Estimated by a model fitted to DFT

[ML-estimated r2SCAN+rVV10] LaPd₃(110) (Pm3̄m) on Rb₂O(110) (Fm3̄m) (remark: this method failed a lab check: work of separation): W_sep = 1.2 J m-2
[ML-estimated r2SCAN+rVV10] Li₂S(111) (Fm3̄m) on MoTe₂(0001) (P6₃/mmc): W_sep = 0.3 J m-2
[ML-estimated r2SCAN+rVV10] Fm-3m VN(100) on P63/mmc NbSe2(0001): W_sep = 1.4 J m-2
[ML-estimated r2SCAN+rVV10] LiZnN(100) (F4̄3m) on CdS(112̄0) (P6₃mc): W_sep = 0.7 J m-2
[ML-estimated r2SCAN+rVV10] Pm-3m VTc(111) on R-3m HgIn(01-12): W_sep = 2.9 J m-2
[ML-estimated r2SCAN+rVV10] Ca₃BN₃(110) (P4/mmm) on Ge₂ON₂(110) (Cmc2₁): W_sep = 2 J m-2
[ML-estimated r2SCAN+rVV10] Pbam Ru5Si3(100) on Fm-3m Na2O(111) (remark: this method failed a lab check: work of separation): W_sep = 1.3 J m-2
[ML-estimated r2SCAN+rVV10] Be(0001)–Al₂O₃(011̄2) (corundum type) interface (remark: this method failed a lab check: a work of adhesion's change between two substrates): W_sep = 1.2 J m-2
[ML-estimated r2SCAN+rVV10] ThNi₂(0001) (P6/mmm) on WC(101̄0) (P6̄m2): W_sep = 4.5 J m-2
[ML-estimated r2SCAN+rVV10] Cmcm ZrGe2(010) on Pnma Ni2Ge(001): W_sep = 3.9 J m-2
[ML-estimated r2SCAN+rVV10] Zn(0001) (P6₃/mmc) on KBr(100) (Fm3̄m) (remark: this method failed a lab check: work of separation): W_sep = 0.3 J m-2
[ML-estimated r2SCAN+rVV10] Zr₃Ge(100) (P4₂/n) on ScAs(100) (Fm3̄m): W_sep = 2.2 J m-2